Estimates for ideal, clean interfaces

With ML-estimated r2SCAN+rVV10, we obtain for Cmcm Fe3Al2Si4(010) on Fm-3m NiSi2(111) an ideal work of separation (W_sep) of 3.05 J/m2. With ML-estimated r2SCAN+rVV10, we obtain for the Ga(010)/MgCO3(10−14) interface (remark: this method failed a lab check: a work of adhesion's change between two substrates) a separation work of 0.29 J/m2. With ML-estimated r2SCAN+rVV10, we obtain for Fd-3m YPt2(110) on P63/mcm Zr5Si3(10-10) an ideal work of separation (W_sep) of 4.33 J/m2. With ML-estimated r2SCAN+rVV10, we obtain for tetragonal NbP(001) on a tetragonal Ba4As2O(001) substrate (remark: this method failed a lab check: work of separation) an ideal work of separation (W_sep) of 1.7 J/m2. Calculations on R-3m PdCoO2(0001) on P-3m1 Sb2Te(0001) with ML-estimated r2SCAN+rVV10 yield an ideal work of separation (W_sep) of 2.63 J/m2. Calculations on Pm-3m ScAl3(110) on F-43m NiMnSb(110) with ML-estimated r2SCAN+rVV10 yield an ideal work of separation (W_sep) of 2.87 J/m2. Calculations on anti-ThCr2Si2-type Gd2BiO2(101) on a cubic ZrB12(100) substrate with ML-estimated r2SCAN+rVV10 yield an ideal work of separation (W_sep) of 2.01 J/m2. Calculations on P-421c Pd4S(100) on Pnma PtGe(001) with ML-estimated r2SCAN+rVV10 yield an ideal work of separation (W_sep) of 3.28 J/m2. With ML-estimated r2SCAN+rVV10, we obtain for orthorhombic PdGe(011) on a rhombohedral Sb(0001) substrate an ideal work of separation (W_sep) of 0.77 J/m2. With ML-estimated r2SCAN+rVV10, we obtain for Pm-3m YbHg(100) on Imma BaAg2(011) an ideal work of separation (W_sep) of 1.45 J/m2. With ML-estimated r2SCAN+rVV10, we obtain for trigonal CaCd2Sb2(10-11) on an orthorhombic ZnAs(001) substrate an ideal work of separation (W_sep) of 0.83 J/m2. With ML-estimated r2SCAN+rVV10, we obtain for B2 TmTl(110) on a hexagonal NiSb(10-11) substrate an ideal work of separation (W_sep) of 2.54 J/m2. With ML-estimated r2SCAN+rVV10, we obtain for P63/mmc NiAs(10-11) on Fdd2 Au2O3(010) (remark: this method failed a lab check: work of separation) an ideal work of separation (W_sep) of 2.59 J/m2. With ML-estimated r2SCAN+rVV10, we obtain for hexagonal BaNiO3(10-10) on an α-Li2O(111) substrate an ideal work of separation (W_sep) of 0.7 J/m2. Calculations on tetragonal Ta5Ge3(110) on a cubic C(100) substrate with ML-estimated r2SCAN+rVV10 (remark: this method failed a lab check: work of separation) yield an ideal work of separation (W_sep) of 6.13 J/m2. With ML-estimated r2SCAN+rVV10, we obtain for cubic Cu3VS4(100) on a tetragonal Ba4Sb2O(001) substrate an ideal work of separation (W_sep) of 1.28 J/m2. Calculations on MgCu2-type YPt2(100) on a tetragonal Zr3Ge(100) substrate with ML-estimated r2SCAN+rVV10 yield an ideal work of separation (W_sep) of 3.71 J/m2. With ML-estimated r2SCAN+rVV10, we obtain for R-3 BaSnF6(10-10) on R-3c PrAlO3(01-12) an ideal work of separation (W_sep) of 1.29 J/m2. Calculations on Fm-3m Au(110) on Fm-3m Ni(100) with ML-estimated r2SCAN+rVV10 yield an ideal work of separation (W_sep) of 3.22 J/m2. Calculations on cubic GaAs(110) on a tetragonal ZnSiAs2(110) substrate with ML-estimated r2SCAN+rVV10 yield an ideal work of separation (W_sep) of 1.73 J/m2. With ML-estimated r2SCAN+rVV10, we obtain for face-centered cubic Al(100) on a cubic Yb(100) substrate an ideal work of separation (W_sep) of 1.97 J/m2. Calculations on P63/mmc Ho(10-10) on Pm-3m SrMg(100) with ML-estimated r2SCAN+rVV10 yield an ideal work of separation (W_sep) of 1.72 J/m2. With ML-estimated r2SCAN+rVV10, we obtain for Pm-3m Ni3Si(110) on Fm-3m AgBr(100) (remark: this method failed a lab check: work of separation) an ideal work of separation (W_sep) of 1.63 J/m2. With ML-estimated r2SCAN+rVV10, we obtain for CaF2-type NiSi2(111) on an orthorhombic Y3TaO7(110) substrate (remark: this method failed a lab check: work of separation) an ideal work of separation (W_sep) of 2.42 J/m2.